Machine-learning estimates, not calculations

With ML-predicted HSE06, we obtain for Pd substituting for C directly beside Mg on the C sublattice in 4H-SiC a pair binding energy at total charge +2 of 1.6 eV.